Update: O25 Si5 V6 ML-estimated bandgap is 2.98 eV.
Update: Cd4 In5 Rb1 S12 ML-estimated bandgap is 1.89 eV.
Update: Bi5BrO10 ML-estimated bandgap is 2.64 eV.
Update: PbS0.98O0.02 ML-estimated bandgap is 0.52 eV.
Update: Ga3 La1 O6 ML-estimated bandgap is 4.45 eV.
Update: Ni₀.₉Co₀.₁S₂ [P3̄m1, #164] ML-estimated bandgap is 0.65 eV.
Update: TbLuS2Br2 ML-estimated bandgap is 4.58 eV.
Update: Al2 K2 Sb2 Se9 ML-estimated bandgap is 1.88 eV.
Update: Ga2 O5 Pb1 Zn1 ML-estimated bandgap is 3.04 eV.
Update: Cl1 O1 Sb1 Sr1 [P4/nmm, #129] ML-estimated bandgap is 1.69 eV.
Update: Mg₂N₀.₁₅Si₀.₈₅ ML-estimated bandgap is 1.71 eV.
Update: Li₀.₉₂V₃Ag₀.₀₈H₂O₉ ML-estimated bandgap is 2.36 eV.
Update: TlIn₀.₉₅Ga₀.₀₅Te₂ ML-estimated bandgap is 0.80 eV.
Update: Sn0.66Ge0.34S [Pnma] ML-estimated bandgap is 1.28 eV.
Update: AgSbO₂.₉₄Ge₀.₀₆ ML-estimated bandgap is 2.16 eV.
Update: Nd1 O8 P2 Yb1 ML-estimated bandgap is 4.07 eV.